Estimates, from a fitted model

Columns: ML-estimated lattice constant a [nm]; ML-estimated volume per atom [Å³]; ML-estimated Debye temperature [K]; ML-estimated bulk modulus [gigapascals]; ML-estimated thermal conductivity κ [W/(cm K)]
DyCo4As2 [P42/mnm, no. 136] = 0.805 14.1 352 139 0.052
Ca10Ge3Rh7 [P63/mcm, no. 193] = 0.719 23 253 64 0.203
AsLi0.18Se3Tl2.82 [R3m, no. 160] = 1.032 28 106 19.6 0.00315
La2Cu2Ge [P4/mbm, no. 127] = 0.731 23 228 63 0.084
Li2O6SiTe [R3, no. 146] = 0.5224 9.9 599 102 0.0440